Properties predicted by machine learning for known or invented materials (not calculations)

Mg<sub>2</sub>CoF<sub>6</sub> (R3)
functional: ML-r²SCAN+U
Pugh's ductility index (B/G): 1.86